Task: estimate the ML-r2SCAN+rVV10 result for Cd<sub>3</sub>Ga<sub>2</sub>Te<sub>6</sub> in No. 5.
Answer: G 16.0 GPa

Q: What does ML-r2SCAN+rVV10 with HSE06 band edges give for Fm-3m TiN(100) on I4/mmm K2HgO2(110) (remark: this method failed a lab check)?
A: The n-type barrier height is 0.47 eV.

Q: What does ML-r²SCAN give for HfTiNb<sub>2</sub>Ge<sub>3</sub>N in No. 129?
A: The bulk modulus is 178 GPa.

Q: What does ML-GGA-PBEsol give for rock-salt cerium(III) nitride?
A: The resistivity ρ at 300 K is 21.7 micro-ohm cm.

Task: estimate the ML-GGA-PBEsol result for a PaAl<sub>2</sub>Ge(110) slab in No. 123.
Answer: E<sub>vac</sub> − E<sub>F</sub> 3.83 eV

Task: estimate the ML-r2SCAN+rVV10 with HSE06 band edges result for a native S interstitial in Cs<sub>3</sub>SnPS<sub>7</sub> in No. 2 (remark: further charges may be stable).
Answer: (+/0) donor level above the valence band 0.55 eV

Q: What does ML-r2SCAN+rVV10 give for a digallium trisulfide(10-10) slab in No. 185?
A: The γ<sub>surf</sub> is 0.55 J m⁻².

Q: What does ML-r²SCAN give for Al<sub>3</sub>Zn<sub>2</sub>Cu<sub>3</sub>Ag<sub>2</sub>Pd<sub>30</sub> in No. 217?
A: The unscreened plasma frequency is 4.03 eV.

Task: estimate the ML-r2SCAN+rVV10 result for Sb<sub>0.51</sub>Si<sub>0.18</sub>Ti<sub>0.17</sub>Te<sub>0.14</sub> glass (remark: a learned potential made the glass).
Answer: volumetric mass density 5.43 g/cm³

Task: estimate the ML-HSE result for YAgSnCl<sub>6</sub> in No. 2.
Answer: predicted bandgap 4.09 eV

Task: estimate the ML-r²SCAN result for Na<sub>3</sub>BaTa<sub>4</sub>O<sub>12</sub> in No. 204 (remark: without LO-TO splitting).
Answer: highest-frequency Γ mode without LO–TO splitting 805 1/cm

Q: What does ML-r2SCAN+rVV10 give for BiHf<sub>7</sub>Si<sub>7</sub>BO<sub>32</sub> in No. 111?
A: The hole effective mass is 4.1 mₑ.

Q: What does ML-r2SCAN+rVV10 give for Tl<sub>3</sub>La<sub>2</sub>CeTe<sub>6</sub> in No. 12?
A: The predicted bandgap is 0.97 eV.

Q: What does ML-r2SCAN with hybrid band edges give for a 1L-WSe<sub>2</sub> channel with an amorphous Ta<sub>0.7</sub>Sm<sub>0.3</sub>O<sub>2.2</sub> dielectric (remark: a learned potential made the glass; this method failed a lab check; 4f levels left out)?
A: The conduction-edge offset (Ta<sub>0.7</sub>Sm<sub>0.3</sub>O<sub>2.2</sub> relative to WSe<sub>2</sub>) is 0.90 eV.

Task: estimate the ML-r2SCAN+rVV10 with HSE06 band edges result for an Ag-site vacancy in AgZnInSe<sub>3</sub> in No. 8 (under the most favorable growth conditions for the defect) (remark: further charges may be stable).
Answer: energy of defect formation with the Fermi level at the gap centre 0.23 eV

Q: What does ML-r2SCAN+rVV10 with HSE06 band edges give for tetragonal Cu<sub>2</sub>ZnSnSe<sub>4</sub>(100) covered by orthorhombic NbB(001) (remark: this method failed a lab check)?
A: The n-type barrier height is 0.18 eV.